Calculated results with some random noise added

At the approximate HSE06 level, Sc on Si's site next to Sc on Si's site in 4H-SiC (remark: at or just beyond a band edge in HSE06) shows a thermodynamic charge transition level (+1/0) from the valence band of -0.55 eV. According to approximate HSE06, an interstitial H atom and the Ta-on-Hf substitution side by side in polar orthorhombic HfO2 (remark: some electrons of Ta_Hf–H_i(-5) may be the host's own) has a E(-3/-5) − E_VBM of 5.62 eV. According to approximate HSE06, a lanthanum atom occupying a zirconium site next to tantalum at a zirconium site in monoclinic ZrO2 (P21/c) (remark: the host may rearrange around La_Zr–Ta_Zr(+2)) has a E(+2/+1) − E_VBM of 0.68 eV. According to approximate HSE06, Hf substituting for Si with substitutional S on the O site as its nearest neighbour in α-quartz SiO2 (remark: some electrons of Hf_Si–S_O(-2) may be the host's own; the host may rearrange around Hf_Si–S_O(-2)) has a transition level above valence band (0/-2) of 7.04 eV. According to approximate HSE06, a complex of substitutional Y on the Al site and substitutional Ga on the Al site at nearest-neighbour separation in α-Al2O3 (R-3c) has a thermodynamic charge transition level (+1/0) from the valence band of 0.82 eV.